A fitted model's guesses for real and hypothetical materials (not first-principles results)

When the nickel(III) oxide (10-17) surface [R-3, rhombohedral] is calculated with ML-r²SCAN+U, the surface formation energy is 1.36 J/m2.

When AlBe2N4Nb [P-1, triclinic] (300 K) is calculated with ML-r²SCAN+rVV10, the κ_L (isotopically pure) is 24.3 W/m·K.

When EuLa3O6 [P6_3/mmc, hexagonal] is calculated with ML-r²SCAN (remark: without LO-TO splitting), the highest-frequency Γ mode without LO–TO splitting is 556 cm^-1.

When amorphous Al0.7Sm0.3O1.5 on GaN is calculated with ML-r²SCAN with hybrid band edges (remark: a learned potential made the glass; this method failed a lab check; 4f levels left out), the conduction band step from GaN to Al0.7Sm0.3O1.5 is 2.14 eV.

When AlN (0001) with a NbPt2 overlayer is calculated with ML-r²SCAN, the interfacial energy γ is 2.35 J/m2.

We ran ML-r²SCAN+rVV10 on NiAl (110) on LiTaO3 (11−20) (remark: this method failed a lab check) and found that its work of separation is 1.28 J/m2.

We ran ML-r²SCAN on the In4N9W6 (11-20) surface [P-62m, hexagonal] and found that its ΔE_H* (r2SCAN) is -1.15 eV.

We ran ML-r²SCAN on the Be impurity in Cu at T = 800 K and found that its ΔG_seg (bulk → GB) is -0.40 eV.

We ran an ML model of a dielectric-dependent hybrid + SOC on the SrHfO3/Na0.5K0.5SbO3 heterojunction, strained to SrTiO3 (001) (remark: this method failed a lab check) and found that its conduction band step from SrHfO3 to K0.5Na0.5SbO3 is -4.04 eV.

We ran ML-r²SCAN+rVV10 on the CuPbS3Sc (001) surface [Cmcm, orthorhombic] and found that its surface formation energy is 0.63 J/m2.

When HfTi7V7CuRu16 [R-3m] is calculated with ML-r²SCAN, quasi-harmonic to first order, the mean linear thermal expansion coefficient at room temperature from r2SCAN is 6.9 ppm/K.

We ran ML-r²SCAN on B2GaY [Pbam, orthorhombic] and found that its formation energy from the elements is -0.59 eV/atom.